Please note that all values here are machine-learned estimates of the indicated method's results, not actual calculations or measurements. Some random noise has been added.

Question: For the RuAl(110)/MgAl2O4(001) (spinel structure) boundary decorated with 8.4 Cl atoms per square nanometre (remark: this method failed a lab check: a work of adhesion's change between two substrates), what is the relaxed work of separation (impurity left on the energetically preferred surface) in ML-r2SCAN+rVV10? Answer: about 0.8 J/m2.
The table lists the ML-HSE06 neutral-pair binding energy for an interstitial Ta atom with one Ru atom in an interstitial position as its nearest neighbour in SiGe, ordered as zinc blende (the real alloy is random) as about 1.1 eV.
Density functional theory with ML-r2SCAN+rVV10 puts the interfacial work of separation for Cu(111) on Sr-ended SrZrO3(101) (orthorhombic perovskite structure) with 8.9 Si atoms per square nanometre trapped beneath the film (remark: this method failed a lab check: a work of adhesion's change between two substrates) at 1.2 J/m².
The ML-HSE06 value of the incremental binding energy (separate cluster and interstitial minus the combined complex, all neutral) for an interstitial Mo atom bound to a dopant-vacancy complex of composition Sb3V in Ge is about 1.69 eV.
Based on ML-r2SCAN, the separation energy per unit area (after relaxation, impurity kept on the side that minimizes the energy) for the Bi(0001)/W-ended tungsten carbide-type WC(0001) junction incorporating C impurities at 5.1e14 cm⁻² (remark: not checked against measurements) is estimated at about 1.1 J/m2.
This section concerns an extra Ru atom between lattice sites held at the Al3V cluster in Si (Fd-3m), whose capture energy (drop in energy on adding one neutral interstitial to the neutral cluster) in ML-HSE06 is 3.20 eV.
For one Au atom in place of a host Mo atom directly beside the O-on-Se substitution in monolayer MoSe2, the ML-HSE06 binding energy (separated minus paired, all defects neutral) is 0.9 eV.
In the case of Bi(0001)/ThO2(111) (fluorite structure) with a sheet density of 1.1e15 Cl atoms per cm² between film and substrate (remark: not checked against measurements), the work of separation (relaxed separated slabs minus the joined interface, per unit area, with the impurity on its preferred side) from ML-r2SCAN is about 0.36 J/m².
ML-HSE06 predicts the cluster binding energy (isolated neutral vacancy and dopants minus the neutral cluster) for the dopant-decorated vacancy AlSb3V in Ge to be 5.4 eV.
We report the ML-HSE06 defect-defect binding energy for one W atom in an interstitial position as a nearest neighbour of the V_O defect in Al2O3 (R-3c) (remark: all defects neutral) as 4.16 eV.
We consider Zr-ended aluminium diboride-type ZrB2(0001) covered first with N at a dose of 1.3e15 cm^-2 and then with Al(111) (remark: not checked against measurements), for which the ML-r2SCAN impurity-modified work of separation is 3.0 J/m2.
Next is an interface holding Cl at a dose of 1.2e15 cm^-2 between Al(111) and CrB-type TaB(101) (remark: not checked against measurements), where ML-r2SCAN puts the work of separation (relaxed, with the impurity staying on whichever surface gives the lower energy) at about 0.95 J/m².
With the ML-HSE06 functional, the pair stabilization energy (energy saved by combining two neutral defects into a neutral complex) for a single F atom replacing O as a nearest neighbour of an extra Al atom between lattice sites in La2O3 works out to -0.6 eV.
Our ML-r2SCAN+rVV10 estimate of the interfacial work of separation (both surfaces relaxed, impurity retained by the one that binds it more strongly) for Bi(0001) on A-type sesquioxide-type La2O3(0001) with 8.3 atoms/nm² of Cl between them (remark: this method failed a lab check: a work of adhesion's change between two substrates) is about 0.6 J/m2.
